Surrogate-model predictions

diamond cubic Si in Fd-3m, Ag on Si's site next to interstitial K | ML-estimated HSE06 | binding energy (positive if they attract) (Fermi level at the valence band's top): 0.26 eV
rhombohedral AlLaO3, B–Zr complex (B_La–Zr_Al) | estimated HSE06 | binding energy (positive if they attract) (B_La(-2) + Zr_Al(+1) → B_La–Zr_Al(-1)): 0.94 eV
Si2N2O in Cmc21, C on N's site next to interstitial Ni | estimated HSE06 | binding energy (positive if they attract) (C_N(-1) + Ni_i(0) → C_N–Ni_i(-1)): 0.45 eV
β-Ga2O3, complex formed by C replacing O and interstitial vanadium | ML-estimated HSE06 | binding energy (positive if they attract) (C_O(-1) + vanadium_i(+1) → C_O–vanadium_i(0)): 1.91 eV
3C-SiC in F-43m, diffusion of the Y_Si-V_Si complex, +3 charge state | ML-predicted HSE06 | migration barrier: 5.96 eV
monoclinic ZrO2, In–Sr complex (In_Zr–Sr_Zr) | ML-estimated HSE06 (remark: shallow levels aren't counted) | transition level above valence band (-1/-3): 1.75 eV
alpha-Al2O3 in R-3c, As–Y complex (As_O–Y_Al) | surrogate HSE06 | binding energy (positive if they attract) (As_O(+2) + Y_Al(0) → As_O–Y_Al(+2)): 0.73 eV
monoclinic HfO2 in P21/c, B on Hf's site next to Sn on Hf's site | ML-HSE06 | binding energy (positive if they attract) (B_Hf(0) + Sn_Hf(0) → B_Hf–Sn_Hf(0)): 0.25 eV
wurtzite AlN in P63mc, Cl on N's site next to Hf on Al's site | estimated HSE06 (remark: shallow levels aren't counted) | transition level above valence band (+1/0): 4.98 eV
SiO2 in P3221, H migration by the interstitial mechanism, α-quartz, charge -1 | ML-estimated r²SCAN | migration barrier: 0.77 eV
wurtzite GaN in P6_3mc, Mn–Cu complex (Mn_Ga–Cu_i) | ML-HSE06 (remark: shallow levels aren't counted) | transition level above valence band (+3/+2): 0.06 eV
A-La2O3, P–Si complex (P_La–Si_La) | ML-HSE06 (remark: shallow levels aren't counted) | transition level above valence band (-3/-4): 5.04 eV